Machine-learning estimates, not calculations

[ML-hybrid DFT (HSE06)] monoclinic HfO₂ in No. 14, complex formed by a Mo dopant on a Hf site and the O self-interstitial: association energy ((Mo_{Hf}–Oᵢ)[0] formed from Mo_{Hf}[2+] + Oᵢ[2-], positive if bound) = 1.26 eV
[surrogate hybrid DFT (HSE06)] AlN, complex formed by a Li dopant on an Al site and a Te dopant on a N site: association energy (neutral pair from neutral constituents, positive if bound) = 6.93 eV
[ML-hybrid DFT (HSE06)] rutile TiO2 in P42/mnm, Ga on Ti's site next to interstitial Cr: association energy ((Ga_{Ti}–Crᵢ)[2+] formed from Ga_{Ti}[-] + Crᵢ[3+], positive if bound) = 0.51 eV
[ML-estimated hybrid DFT (HSE06)] MgO, complex formed by a Ca dopant on a Mg site and the F interstitial: association energy ((Ca_{Mg}–Fᵢ)[+] formed from Ca_{Mg}[0] + Fᵢ[+], positive if bound) = 0.49 eV
[ML-estimated hybrid DFT (HSE06)] diamond cubic Si in Fd-3m, O on Si's site next to interstitial Cu: association energy ((O_{Si}–Cuᵢ)[0] formed from O_{Si}[0] + Cuᵢ[0], positive if bound) = 1.51 eV
[ML-hybrid DFT (HSE06)] GaN, complex formed by a Ni dopant on a Ga site and the Li interstitial: association energy (neutral pair from neutral constituents, positive if bound) = 2.96 eV
[ML-hybrid DFT (HSE06)] beta-Ga2O3 in C2/m, Ag on Ga's site next to interstitial Li: association energy ((Ag_{Ga}–Liᵢ)[0] formed from Ag_{Ga}[-] + Liᵢ[+], positive if bound) = 0.86 eV
[ML-estimated hybrid DFT (HSE06)] GaAs, complex formed by the H interstitial and the H interstitial: association energy (neutral pair from neutral constituents, positive if bound) = 2.78 eV